Estimates for ideal, clean interfaces

hexagonal WB2(10-12) deposited on rock-salt TbTe(100) | estimated r2SCAN+rVV10 | W_sep: 1.79 J/m²
hexagonal Be(0001) deposited on cubic V3Si(100) | estimated r2SCAN+rVV10 | W_sep: 3.4 J/m²
cubic TiRu(100) deposited on trigonal CaMg2Sb2(0001) | estimated r2SCAN+rVV10 (remark: this method failed a lab check: work of separation) | W_sep: 2.29 J/m²
rock-salt ThSe(100) deposited on MoSi2-type OsAl2(001) | estimated r2SCAN+rVV10 (remark: this method failed a lab check: work of separation) | W_sep: 1.59 J/m²
cubic TmAu(110) deposited on orthorhombic ZnGeN2(010) | estimated r2SCAN+rVV10 (remark: this method failed a lab check: work of separation) | W_sep: 2.47 J/m²
cubic YPt3(110) deposited on hexagonal Zr5Ge3(10-10) | estimated r2SCAN+rVV10 | W_sep: 4.88 J/m²
hexagonal Zr5Si3(10-10) deposited on monoclinic ZrTe3(10-1) | estimated r2SCAN+rVV10 | W_sep: 2.48 J/m²
I4/mcm Ta2B(101) on Pm-3m VRh3(100) | estimated r2SCAN+rVV10 | W_sep: 5.07 J/m²
P63mc Ru7B3(11-20) on Fd-3m ZrW2(111) | estimated r2SCAN+rVV10 | W_sep: 5.93 J/m²
hexagonal Pm(0001) deposited on orthorhombic K2Se3(110) | estimated r2SCAN+rVV10 (remark: this method failed a lab check: work of separation) | W_sep: 2.11 J/m²
MoSi2-type TaNi2(001) deposited on tetragonal Zr2Ni(110) | estimated r2SCAN+rVV10 | W_sep: 4.35 J/m²
P-6m2 NbN(10-10) on Ccce AuSn4(010) | estimated r2SCAN+rVV10 | W_sep: 0.97 J/m²
orthorhombic NbB(111) deposited on cubic TaC(100) | estimated r2SCAN+rVV10 | W_sep: 3.06 J/m²
MoSi2(001)/Ce(001) interface | estimated r2SCAN+rVV10 (remark: this method has passed no lab check, and failed one on pairs that react) | W_sep: 3.4 J/m²
cubic MgAg(111) deposited on tetragonal Si3Ge(110) [diamond structure (100)] | estimated r2SCAN+rVV10 (remark: this method failed a lab check: work of separation) | W_sep: 1.99 J/m²
tetragonal TiAl(001) deposited on D022 NbGa3(112) | estimated r2SCAN+rVV10 | W_sep: 3.93 J/m²
orthorhombic VB(111) deposited on hexagonal Ru(10-11) | estimated r2SCAN+rVV10 | W_sep: 5.69 J/m²
antiperovskite K3OI(100) deposited on rock-salt NaI(100) | estimated r2SCAN+rVV10 | W_sep: 0.42 J/m²
P4/mmm Ba2Nb5O9(001) on C2/m Ga2O3(100) | estimated r2SCAN+rVV10 (remark: this method failed a lab check: work of separation) | W_sep: 1.65 J/m²
cubic CdF2(111) deposited on cubic C(111) | estimated r2SCAN+rVV10 | W_sep: 0.96 J/m²
Fd-3m MgCu2(100) on Fm-3m RbBr(100) | estimated r2SCAN+rVV10 (remark: this method failed a lab check: work of separation) | W_sep: 0.58 J/m²
cubic KCl(100) deposited on tetragonal BaWO4(001) | estimated r2SCAN+rVV10 | W_sep: 0.31 J/m²
tetragonal TiAlN2(001) [rock salt (100)] deposited on B2 TbMg(100) | estimated r2SCAN+rVV10 | W_sep: 2.3 J/m²
P-31c Ti6O(0001) on P6/mmm LaCu2(0001) | estimated r2SCAN+rVV10 | W_sep: 3.63 J/m²
antiperovskite Ti3InN(110) deposited on fcc Pt(111) | estimated r2SCAN+rVV10 | W_sep: 5.7 J/m²
Fm-3m YP(100) on Pna21 CdP2(100) | estimated r2SCAN+rVV10 (remark: this method failed a lab check: work of separation) | W_sep: 0.66 J/m²
I4/mmm Hf3Te2(001) on P21/c TaON(100) | estimated r2SCAN+rVV10 (remark: this method failed a lab check: work of separation) | W_sep: 0.48 J/m²
cubic ScAl3(110) deposited on hexagonal Zr5Al3C(10-10) | estimated r2SCAN+rVV10 | W_sep: 2.49 J/m²
P4/nmm CuMnAs(001) on F-43m BeTe(100) | estimated r2SCAN+rVV10 (remark: this method failed a lab check: work of separation) | W_sep: 1.55 J/m²
Pm-3n Mo3Ge(100) on Pm-3m TiIr3(100) | estimated r2SCAN+rVV10 | W_sep: 4.7 J/m²
HfN(001)/Co(0001) interface | estimated r2SCAN+rVV10 (remark: this method has passed no lab check, and failed one on pairs that react) | W_sep: 3.33 J/m²
cubic HfN(100) deposited on CaCu5-type YCo5(10-10) | estimated r2SCAN+rVV10 | W_sep: 3.91 J/m²